Approximate values: calculated results with some random noise added.

For substitutional N on Ge or Si sites at the Ge/Si(001) interface (1.69 × 10¹⁴ atoms per square centimeter) (remark: another sort of site lies lower), the approximate HSE06 segregation energy (from the interior of Ge) is -0.5 eV.
Approximate r2SCAN puts the segregation energy (from the interior of Si) for interstitial fluorine at the interface of germanium grown on (110)-oriented silicon (1.59 × 10¹⁴ atoms per square centimeter) at about 0.0 eV.
Evaluating the segregation energy (from the interior of In0.5Al0.5As) for Sb in place of As or P at the interface of In0.5Al0.5As on InP(001) (1.43×10¹⁴ per cm²) with approximate HSE06 gives -0.1 eV.
According to approximate HSE06, the segregation energy (from the interior of In0.25Ga0.75As) for Sc substituting for Ga or In at the In0.25Ga0.75As/GaAs(001) interface (1.56 × 10¹⁴ atoms per square centimeter) equals 0.07 eV.
Estimated segregation energy (from the interior of GaN) for Ge substituting for Al or Ga at the Al0.25Ga0.75N/GaN(0001) interface (0.95 × 10¹⁴ atoms per square centimeter) (approximate r2SCAN): 0.09 eV.
Method: approximate r2SCAN; property: segregation energy (from the interior of GaSb); structure: B in place of Ga at the interface of InAs on GaSb(001) (1.33×10¹⁴ per cm²); value: about -0.1 eV.
Here the segregation energy (from the interior of In0.25Ga0.75N) for the In0.25Ga0.75N/GaN(0001) heterostructure with an interfacial N atom replaced by Sb (2.85 × 10¹⁴ atoms per square centimeter) is given by approximate r2SCAN as about -0.15 eV.
Next is Na in an interfacial interstitial site of the Si0.5Ge0.5/Si(110) heterostructure (0.6 × 10¹⁴ atoms per square centimeter) (remark: the alloy is an ordered stand-in), where approximate r2SCAN puts the segregation energy (from the interior of Si) at about -0.34 eV.
With exchange and correlation described by approximate r2SCAN, the segregation energy (from the interior of Si0.75Ge0.25) for Sn in place of Ge or Si at the interface of Si0.75Ge0.25 on Si(001) (0.42×10¹⁴ per cm²) (remark: the alloy is an ordered stand-in) is -0.06 eV.
Applied to O in an interfacial interstitial site of the GaAs/Ge(001) heterostructure (1.55 × 10¹⁴ atoms per square centimeter) (remark: a nearly equal site gives another shift), approximate HSE06 gives the segregation energy (from the interior of GaAs) as about -0.57 eV.
The segregation energy (from the interior of In0.25Ga0.75N) obtained with approximate r2SCAN for an interstitial copper atom at the interface of In0.25Ga0.75N grown on (0001)-oriented GaN (2.85 × 10¹⁴ atoms per square centimeter) is about 0.0 eV.
Using approximate r2SCAN, we find that the segregation energy (from the interior of Si) for substitutional Tl on Ge or Si sites at the Ge/Si(110) interface (1.59 × 10¹⁴ atoms per square centimeter) is about -0.20 eV.
The approximate HSE06 prediction for the segregation energy (from the interior of AlAs) of the AlAs/GaAs(001) heterostructure with an interfacial As atom replaced by Sb (1.56 × 10¹⁴ atoms per square centimeter) is -0.25 eV.
Within the approximate r2SCAN approximation, the segregation energy (from the interior of In0.5Ga0.5P) for an interstitial fluorine atom at the interface of In0.5Ga0.5P grown on (001)-oriented GaAs (1.56 × 10¹⁴ atoms per square centimeter) takes the value about -0.27 eV.
Entry for the In0.25Ga0.75As/GaAs(001) heterostructure with an interfacial As atom replaced by Se (0.78 × 10¹⁴ atoms per square centimeter): approximate r2SCAN segregation energy (from the interior of GaAs) = about -0.10 eV.
Modelling interstitial fluorine at the interface of germanium grown on (110)-oriented silicon (0.8 × 10¹⁴ atoms per square centimeter) with approximate r2SCAN, one finds that the segregation energy (from the interior of Ge) is 0.18 eV.
In approximate r2SCAN, the segregation energy (from the interior of In0.5Al0.5As) associated with the In0.5Al0.5As/In0.5Ga0.5As(001) heterostructure with an interfacial As atom replaced by N (0.72 × 10¹⁴ atoms per square centimeter) is 0.0 eV.
